Estimates, from a fitted model

# ML-estimated work function [eV]; ML-estimated Young's modulus [GPa]; ML-estimated Debye temperature [kelvins]; ML-estimated melting point [K]; ML-estimated incompressibility [GPa]
CdPt is 4.4, 130, 232, 1547, 150
ZrH6NCCl3 is 5.0, 21, 250, 541, 15
Sr13Ga6H8N12 is 3.1, 90, 344, 1139, 59
Cu₂SeBr₆ (space group Fm3̄m, no. 225) is 5.6, 22, 148, 560, 18
Rh₀.₉₂Nb₀.₀₈ is 5.1, 360, 444, 2052, 260
Tb₀.₆Ca₀.₄B₆ is 3.3, 320, 837, 2599, 180
SeO is 5.5, 28, 189, 496, 19
SrTe6 (space group Pm-3m) is 4.8, 33, 142, 779, 27
Ba₀.₁La₀.₉B₆ is 2.6, 310, 758, 2947, 170
Cu₀.₈Pt₀.₂ is 4.9, 150, 312, 1289, 170
Sc₆Sr₂O is 3.2, 58, 287, 1440, 47
GeNa4Te3 is 4.1, 25, 181, 926, 20
BaFeAs is 2.0, 66, 229, 1442, 48
FePS₄ is 5.0, 47, 273, 997, 31
TlO2 is 6.3, 100, 264, 1145, 150
AuS₂ is 5.5, 45, 194, 882, 34